Neural-network predictions for real and hypothetical materials

Task: estimate the ML model of a dielectric-dependent hybrid+SOC result for the SrTiO3/BaSn0.25Zr0.75O3 interface on a (001) SrSnO3 substrate (remark: this method failed a lab check).
Answer: conduction-band offset (second layer minus the first layer) 1.75 eV

Task: estimate the ML-r2SCAN+rVV10 result for monolayer GaTe on Pb(110).
Answer: rigid work of separation 0.32 J/m²

Task: estimate the ML-r2SCAN meta-GGA result for Li4In2H4Pt2F19 (No. 12).
Answer: r2SCAN electronic dielectric constant 2.53

Q: What does ML-r2SCAN+rVV10 give for Sr2Mg(AlO3)2 (C2/m)?
A: The estimated energy band gap is 4.60 eV.

Task: estimate the ML-r2SCAN and r2SCAN+rVV10 result for MgPTeS2 (C2/m).
Answer: optical permittivity ε_opt 6.04

Task: estimate the ML-r2SCAN meta-GGA result for amorphous SiO2/HfO2 with an oxide layer of 75% Sc and 25% Th (remark: a learned potential made the glass; this method failed a lab check; the HfO2 is largely crystalline).
Answer: threshold-voltage change (ΔV_TH) -0.186 V

Task: estimate the ML-r2SCAN meta-GGA result for La15TcO16Te4S8 (Pm).
Answer: estimated energy band gap 0.92 eV

Task: estimate the ML-r2SCAN meta-GGA result for Zn37Hf8.7O54.3 glass (remark: a learned potential made the glass).
Answer: dielectric constant κ (static) 14.5

Q: What does ML-r2SCAN with HSE06 band edges give for a Si-on-Hg antisite (Si(Hg)) in HgCdSi2As4 (No. 82) (remark: further charges may be stable)?
A: The trap level E_t − E_v (+1/0) is 0.89 eV.

Q: What does ML-r2SCAN meta-GGA give for RbTl2LiPb4 (No. 63)?
A: The formation energy is -0.17 eV/atom.

Task: estimate the ML-r2SCAN+rVV10 with HSE06 band edges result for a W (110) contact to single-layer PdSe2 (remark: this method failed a lab check).
Answer: electron barrier height 1.14 eV

Task: estimate the ML-r2SCAN meta-GGA result for FeNiB glass (atomic ratio Fe:Ni:B = 91:4:5) (remark: a learned potential made the glass; the modulus is about 15% above a fully relaxed glass's).
Answer: Young's modulus E 148 GPa

Task: estimate the ML-r2SCAN meta-GGA result for Ti2N on Cd2SeTe(001).
Answer: interfacial energy γ 0.48 J/m²

Q: What does ML-r2SCAN meta-GGA give for SrV(BF4)F6 (No. 62)?
A: The average electron effective mass is 24.3 m_0.

Q: What does ML-r2SCAN+rVV10 with HSE06 band edges give for interstitial Mn in CaTl2S4 (Fddd) (in the growth that favours it most) (remark: further charges may be stable)?
A: The ΔH_f (E_F = E_VBM + E_g/2) is 0.47 eV.

Q: What does ML-r2SCAN with HSE06 band edges give for an Al vacancy defect (Vac(Al)) in KAlAs2O7 (No. 2) (remark: further charges may be stable)?
A: The trap level E_t − E_v (0/-1) is 1.86 eV.